Machine-learning estimates, not calculations

[ML-r²SCAN+rVV10] cubic lutetium monosulfide (100)/orthorhombic bismuth metasilicate (100) (remark: this method failed a lab check: work of separation): work of separation = 2.9 J/m²
[ML-r²SCAN+rVV10] tetragonal TiGa₃(001)/tetragonal InGaSb₂(100) [zincblende (110)] (remark: this method failed a lab check: work of separation): work of separation = 1.5 J/m²
[ML-r²SCAN+rVV10] cubic germanium(110)/tetragonal copper(I) sulfide (100): work of separation = 1.2 J/m²
[ML-r²SCAN+rVV10] cubic scandium trialuminide (110)/tetragonal pentaniobium trisilicide (110): work of separation = 3.2 J/m²